cubic GaP(110) on top of monoclinic Gd3BiO3(100)
functional: ML-r2SCAN+rVV10
shortest nearest-neighbour distance across the interface: 2.06 Å

cubic MgIn2S4(100) on top of tetragonal NbP(001)
functional: ML-r2SCAN+rVV10
shortest nearest-neighbour distance across the interface: 2.44 Å